Estimates, from a fitted model

# ML-estimated enthalpy of formation [eV/at.]; ML-estimated highest zone-center phonon frequency [cm⁻¹]; ML-estimated mean atomic volume [Å³]; ML-estimated compression modulus [gigapascals]
Ba2O | -1.90 232 41.3 16
Nd4Y6Re2Ge6O31 | -2.95 863 13.14 140
BaF5 | -2.08 694 15.73 27
HfFe | -0.29 201 15.66 160
CsAl2Cl7 | -2.02 548 30.2 9
Ti0.9Pb0.1O2 | -3.06 846 10.92 200
Co3Cr | 0.04 273 10.95 200
Cs2Zn3SnN4 | -0.18 593 17.12 72